# A fitted model's guesses for known or invented materials

ML-r²SCAN run on Na2 O7 U2 (space group Cmc21, orthorhombic) finished: electronic permittivity by r2SCAN = 4.1
ML-r²SCAN run on Hf7 O24 Zr5 (space group Pc, monoclinic), neutral O vacancy, O-rich finished: defect formation energy = 6.2 eV
ML-r2SCAN+rVV10 run on Al1 Mn1 Y3 (space group Pm-3m, cubic), (110) surface plane finished: work function = 3.2 eV
ML-r2SCAN+rVV10 run on P-3m1 magnesium chloride (0001)/P42/mnm germanium dioxide (101) interface (remark: this method failed a lab check) finished: work of separation = 0.2 J/m²
ML-HSE06 + spin-orbit coupling run on In0.5Al0.125Ga0.375Sb–Al0.9375In0.0625As heterointerface, pseudomorphic on In0.625Ga0.375As(110) (remark: this method failed a lab check) finished: hole barrier from the first layer into the second = 1.4 eV
ML-r2SCAN+rVV10 run on amorphous Ta6Zr94 (remark: a learned potential made the glass) finished: density = 7.0 g/cm³
ML-r²SCAN run on WP (space group P-6m2), P and W on each other's sites, charge: 0 finished: energy to exchange two nearby atoms = 5.7 eV
ML-r²SCAN run on Co1 Mo7 (space group I4/mmm, tetragonal), Co–Mo exchange defect, charge: 0 finished: energy to exchange two nearby atoms = 0.3 eV
ML-r2SCAN+U, with HSE06's ε∞ run on Mo1 O6 Zn3 (space group P3, trigonal) finished: static permittivity = 21
ML-r2SCAN+rVV10 with HSE06 band edges run on Fm-3m magnesium selenide (100) on P21/m hafnium triselenide (001) finished: valence offset (film less substrate) = 0.3 eV
ML-r2SCAN with HSE06's shift run on amorphous Te0.46As0.31Sb0.23 (remark: a learned potential made the glass; this method failed a lab check) finished: estimated Tauc gap = 0.6 eV
ML-r²SCAN run on Ti2Ni3Ir7Ru6Au (space group P4/mmm) finished: plasma frequency = 4.7 eV